Note: every value here is a machine-learned estimate of the named method's result; none was calculated or measured. Some random noise has been added.

With exchange and correlation described by surrogate HSE06, the pair binding energy (isolated defects minus complex) for neutral pair from neutral constituents for La on Si's site next to interstitial C in diamond cubic Si (Fd-3m) is about 1.48 eV.
The surrogate HSE06 data give the association energy (> 0 is attractive) for neutral defects for an interstitial vanadium atom next to an interstitial niobium atom in zinc-blende Si$_{0.5}$Ge$_{0.5}$ (F$\bar{4}$3m, an ordered alloy) as 0.8 eV.
For Au$_\text{Ge}$-N$_\text{i}$ in zinc blende Si$_{0.5}$Ge$_{0.5}$ (ordered alloy structure), surrogate HSE06 gives the pairing energy (neutral defects, positive = bound) as about 0.97 eV.
What does surrogate HSE06 give for the E_bind for neutral pair from neutral constituents (energy released on pairing) of a N dopant on a Si site neighboring Mn at an interstitial site in zinc blende SiGe (alloy with ordered site occupancy)? about 2.6 eV.
The interstitial detachment energy (cost of moving the added interstitial far from the cluster, all species neutral) obtained with surrogate HSE06 for the iron interstitial added to a vacancy decorated with three As on adjacent substitutional sites in germanium (Ge) is 3.3 eV.
Q: What is the surrogate HSE06 interstitial binding energy (relative to the existing neutral cluster and a distant neutral interstitial, positive if bound) for the vacancy-centred Mg3V cluster in diamond-cubic Ge (Fd-3m) after capturing the Zr_i defect? A: 2.3 eV.
Turning to a vacancy whose nearest neighbours include three Al in α-Ge with an extra vanadium atom between lattice sites attached, the surrogate HSE06 trap binding energy (last interstitial only, all species neutral, positive if trapped) amounts to 2.7 eV.
Q: What is the surrogate HSE06 association energy (neutral defects, isolated defects minus complex) for Ag on Ge's site next to Cd on Ge's site in diamond-cubic Ge (Fd-3m)? A: 1.1 eV.
In the case of the complex formed by a substitutional nitrogen impurity and a substitutional selenium impurity (NGe–SeGe) in Ge (germanium), the E$_{bind}$ (neutral pair from neutral constituents, energy cost of separating the pair) from surrogate HSE06 is 2.3 eV.
The surrogate HSE06 number for the incremental interstitial binding energy of the Se4V cluster in Ge with an interstitial ruthenium atom attached (remark: all defects neutral) is about 1.3 eV.
Here the incremental interstitial binding energy for a single Mg3V defect in diamond cubic Si after capturing interstitial platinum (remark: all defects neutral) is given by surrogate HSE06 as about 2.8 eV.
Surrogate HSE06 binding energy (positive if they attract) (between neutral defects) for the Ga_Si–Nb_i center in silicon-I: 1.6 eV.
For a complex of a titanium interstitial and a niobium interstitial (Tiᵢ–Nbᵢ) in diamond cubic Si, the binding energy (positive if they attract) (between neutral defects) expected from surrogate HSE06 is 1.5 eV.
Going by surrogate HSE06, the E_b (neutral pair from neutral constituents, > 0 is attractive) for the complex formed by Hf substituting for Si and In substituting for Ge in zincblende Si0.5Ge0.5 (an ordered alloy) should be about -0.17 eV.
For the binding energy (energy released on pairing) for neutral pair from neutral constituents for Re on Ge's site next to interstitial F in diamond-cubic Ge (Fd-3m), the surrogate HSE06 value is 1.61 eV.
For the H(i)–Mn(Ge) pair in zinc-blende SiGe (chemically ordered alloy), we find the surrogate HSE06 pairing energy (neutral pair from neutral constituents, positive = bound) to be 2.4 eV.
